Rough figures, taken from calculations and perturbed at random

- m-HfO2, La replacing Hf neighboring Ba replacing Hf: approximate DFT-HSE06 (remark: the host may rearrange around Ba_Hf–La_Hf(0); the host may rearrange around Ba_Hf–La_Hf(-1)) acceptor ionization energy (0/−) 0.81 eV
- ZnTe (space group F-43m), P on Te's site next to a vacancy of Zn: approximate DFT-HSE06 (remark: P_Te–v_Zn can rearrange into a lower defect) trap level E_t − E_v (−/2−) 0.68 eV
- 4H-SiC (space group P63mc), Al on Si's site next to Cl on C's site: approximate DFT-HSE06 acceptor ionization energy (0/−) 2.55 eV
- monoclinic ZrO2, Hf replacing Zr neighboring Cl replacing O: approximate DFT-HSE06 (remark: Cl_O–Hf_Zr(+3) has rearranged away from the named sites; the host may rearrange around Cl_O–Hf_Zr(+3)) trap level E_t − E_v (3+/+) 0.48 eV
- hexagonal BN, interstitial H atom neighboring an interstitial H atom: approximate DFT-HSE06 trap level E_t − E_v (0/2−) 4.76 eV
- HfZrO4 (space group Pc), F replacing O neighboring Al replacing Hf, an ordered alloy: approximate DFT-HSE06 trap level E_t − E_v (−/2−) 5.83 eV
- A-La2O3, F replacing O neighboring Al replacing La: approximate DFT-HSE06 trap level E_t − E_v (+/0) 5.2 eV
- Si, interstitial Cr atom neighboring substitutional Al: approximate DFT-HSE06 trap level E_t − E_v (+/0) 0.14 eV